Estimates, from a fitted model

Columns: ML-estimated maximum zone-centre phonon frequency [cm⁻¹]; ML-estimated thermal conductivity λ [W/(m K)]; ML-estimated Young's modulus [GPa]
Ho2SeCoO6, 772, 1.76, 125
CoCs3O3, 654, 0.82, 26.6
Ce2MoSi2, 380, 2.32, 119
Tb2WO6, 853, 2.67, 180
Gd0.6Ho0.4B12, 1131, 46.4, 395
Si3TeBr16, 480, 0.54, 12.1
Co4GeS8, 426, 4.13, 125
orthorhombic O4PRb3 (space group Pmn21), 1033, 1.09, 37.3
BaNi2Sb2, 206, 15.3, 64
RbSc(NH2)4, 3452, 1.74, 38.0
LiAuC2N2, 2255, 2.68, 28.5
SmTbO3, 601, 2.00, 179
CS, 1486, 7.1, 6.7
CsNa2Cl3, 196, 1.30, 27.8
BeGd2NiO5, 897, 3.21, 198
Na2Ru2S2O11, 1164, 3.81, 76